Task: estimate the ML-r²SCAN result for SmCuW2O8 (P-1).
Answer: electron DOS effective mass 3.3 m0